Formula  Symmetry  Method  Effective mass of holes [m0]
trigonal SrCoMo$_3$O$_7$  P$\bar{3}$m1  ML-r²SCAN+U  4.0
monoclinic Cs$_2$ZrF$_6$  C2/c  ML-r²SCAN  19.8
triclinic NaLi$_2$Ga$_3$Pb$_3$F$_{18}$  P$\bar{1}$  ML-r²SCAN  6.2
triclinic C$_{10}$H$_7$ClN$_4$O$_7$  P$\bar{1}$  ML-r²SCAN+rVV10  9.6
TeTiCrO6  P-31c  ML-r²SCAN  5.5
orthorhombic V$_3$O$_2$F$_5$  Immm  ML-r²SCAN+U  8.6
orthorhombic C$_{12}$H$_8$Cl$_2$CoN$_4$  Fdd2  ML-r²SCAN+rVV10  16.5
RbLiAg2Br4  P21212  ML-r²SCAN+rVV10  1.13
orthorhombic Cd$_2$ZnS$_3$  Cmc2$_1$  ML-r²SCAN  1.11
monoclinic SrNTe  P2$_1$/c  ML-r²SCAN+rVV10  1.11
Bi2AlSe2BrCl4  C2/c  ML-r²SCAN+rVV10  1.14
KMnAsS4  P-1  ML-r²SCAN+U  4.6